| Compound | Symmetry | System | Functional | E$_{surf}$ [J m-2] |
|---|---|---|---|---|
| Y$_7$ZrP$_2$Se$_4$N$_2$ | P2/m, #10 | (001) surface plane | ML-r2SCAN meta-GGA | 0.9 |
| In2Ru5B4 | Pbam | (120) surface | ML-r2SCAN meta-GGA | 1.9 |